Properties predicted by machine learning for possibly hypothetical materials.

Formula & Space group & Case & Method & Surface formation energy [J m⁻²] \\
\hline
Cu7Ba5K7O12(10-1) & C2/m & - & ML-r2SCAN+U+rVV10 & 0.59 \\
TlAl15Y16O48(010) & P-1 & - & ML-r²SCAN & 1.66 \\
AgK2Na2Cl5(11-20) & R-3c & - & ML-r²SCAN & 0.26 \\
Rh14Mn3Ti2Zr2Gd3(100) & P4/mmm & - & ML-r²SCAN & 1.99 \\
SiTa4Te4(110) & Fddd & - & ML-r2SCAN+rVV10 & 0.16 \\
La3AsS3(12-32) & R3c & - & ML-r2SCAN+rVV10 & 1.04 \\
RbYSeO3S2(010) & P-1 & - & ML-r²SCAN & 0.24 \\
ThBi6O12(11-1) & P1 & - & ML-r²SCAN & 0.44 \\
RuMnCaO6(10-11) & P312 & - & ML-r2SCAN+rVV10 & 0.88 \\
Nb6Ni7 & R-3m & (11-26) surface & ML-r²SCAN & 2.61 \\
In2Cd3HgP2S4(110) & Pmn21 & - & ML-r²SCAN & 0.43 \\
Y2CuSe & Cmcm & (010) surface & ML-r²SCAN & 0.49 \\
Cu3O(0001) & P63/mcm & - & ML-r²SCAN & 0.78 \\
CaZr3N4 & Pm-3m & (111) surface & ML-r²SCAN & 2.11 \\
Cs2Mn2TcO5 & C2/c & (110) surface & ML-r2SCAN+U & 0.38 \\
BiPbSn2(102) & P4mm & - & ML-r²SCAN & 0.36 \\